Learned estimates of DFT results for real and hypothetical materials:

Q: What does ML-DFT-r2SCAN give for the Pd_Ta–Ta_Pd double antisite in Ta2PdO7 in P21212 (charge: 0)?
A: The energy to exchange two nearby atoms is 0.86 eV.

Q: What does ML-r2SCAN with HSE06's shift give for 38.9La2O3·13.7In2O3·29ZnO·18.3HfO2 glass (remark: a learned potential made the glass; this method failed a lab check)?
A: The predicted Tauc gap is 4.16 eV.

Q: What does an ML model of a learned potential give for amorphous Al59Si24Sc17 oxide?
A: The density is 2.88 g/cm³.

Task: estimate the ML-DFT-r2SCAN result for monoclinic Mo2ZrO8 in C2/c.
Answer: mean electron mass 1.95 electron masses

Task: estimate the ML-r2SCAN+rVV10 result for amorphous Mn58H42 at 1.646 g/cm³ (remark: a learned potential made the glass).
Answer: Young's modulus 87 GPa

Q: What does ML-DFT-r2SCAN give for a film of GdSi2 on BAs(001)?
A: The interface energy is -0.14 J/m².

Task: estimate the ML-r2SCAN with hybrid band edges result for the Ti0.8Si0.2O2/GaN interface (remark: a learned potential made the glass; this method failed a lab check).
Answer: electron barrier 1.00 eV

Q: What does ML-r2SCAN+rVV10 give for AgNa2SbSe4 in I-4?
A: The hole mass is 1.06 m_e.

Q: What does ML-DFT-HSE06 give for B4SbP3 in Imm2?
A: The predicted band gap is 1.22 eV.

Task: estimate the ML-DFT-r2SCAN result for the (01-12) TaV9Sc8B36 surface in R-3m.
Answer: work function 4.17 eV

Q: What does ML-DFT-r2SCAN give for glassy Cu62Al23B15 (remark: a learned potential made the glass)?
A: The density is 6.61 g/cm³.

Q: What does ML-DFT-r2SCAN give for the (0 1 0) U2CsO4F5 surface in Cmcm?
A: The ionization potential is 6.56 eV.

Q: What does ML-DFT-r2SCAN give for CaRh4As12 in Im-3?
A: The predicted band gap is 0.00 eV.

Task: estimate the ML-DFT-PBEsol result for the (11-23) surface of Tl4In8Ge3P9 in R3.
Answer: surface energy 0.53 J/m²

Q: What does ML-DFT-r2SCAN give for Zr5Ge2Sb in I4/mcm?
A: The bulk modulus is 125 GPa.

Q: What does ML-DFT-r2SCAN give for Li2Ga6Si16Ni9Rh7 in P4/mmm?
A: The energy of formation is -0.53 eV per atom.

Task: estimate the ML-DFT-HSE06 result for the (20-21) surface of AcCr2S4OF5 in P-31c (from the bulk band edges).
Answer: ionization potential 6.88 eV

Task: estimate the ML-r2SCAN+rVV10 with HSE06 band edges result for tetragonal ZrSiSe(001) deposited on trigonal CaZn2As2(0001), fit 2 (remark: this method failed a lab check).
Answer: electron barrier 1.41 eV

Q: What does ML-r2SCAN+rVV10 with HSE06 band edges give for Fe vacancy in BaFe2S4 in Fddd (in the growth that favours it most) (remark: further charges may be stable)?
A: The formation energy with Fermi level in mid gap is 1.61 eV.

Task: estimate the ML-DFT-r2SCAN result for V2Sr2BaO8 in R-3m.
Answer: mean lattice thermal conductivity with one isotope of each element at 300 K by the Boltzmann equation in r2SCAN 1.25 W/(m K)

Task: estimate the ML-r2SCAN with HSE06 band edges result for titanium incorporated on the magnesium sublattice in Mg5SeS4 in I4/mmm (remark: further charges may be stable).
Answer: transition level above valence band (+1/0) 1.99 eV

Task: estimate the ML-r2SCAN+rVV10 result for MoB(112) with an Al(111) overlayer (remark: this method failed a lab check).
Answer: work of separation 3.09 J/m²

Task: estimate the ML-r2SCAN+rVV10 with HSE06 band edges result for benitoite-type BaTiSi3O9(0001) on top of zircon-type HfSiO4(100).
Answer: valence offset (film less substrate) 1.06 eV

Task: estimate the ML-r2SCAN with hybrid band edges result for the Ta0.8Ba0.2O2.2/GaN interface (remark: a learned potential made the glass; this method failed a lab check).
Answer: electron barrier 1.52 eV